Estimated by a model fitted to DFT

[estimated HSE06] aluminum nitride, O_N–Ta_Al pair (remark: shallow levels aren't counted): trap level E_t − E_v (1−/2−) = 5.51 eV
[ML-predicted HSE06] 4H-silicon carbide [P63mc], Pt_C–Cu_i pair (remark: shallow levels aren't counted): trap level E_t − E_v (3+/2+) = 0.24 eV
[ML-HSE06] beta-gallium oxide, Cr_i–Mn_i pair (remark: shallow levels aren't counted): trap level E_t − E_v (5+/4+) = 1.02 eV
[surrogate HSE06] α-Al2O3 [R-3c], Be on Al's site next to Zr on Al's site (remark: shallow levels aren't counted): trap level E_t − E_v (1−/2−) = 7.78 eV
[ML-estimated HSE06] α-quartz silica [P3221], Li_i–O_i pair (remark: shallow levels aren't counted): trap level E_t − E_v (1+/0) = 2.7 eV
[ML-estimated HSE06] monoclinic hafnium oxide [P21/c], Be_Hf–C_O pair (remark: shallow levels aren't counted): trap level E_t − E_v (2+/0) = 3.51 eV
[estimated HSE06] beta-silicon nitride, C_Si–C_Si pair (remark: shallow levels aren't counted): acceptor ionization energy (0/1−) = 3.65 eV
[estimated HSE06] gallium phosphide, Al_Ga–Cl_i pair (remark: shallow levels aren't counted): trap level E_t − E_v (1+/0) = 1.1 eV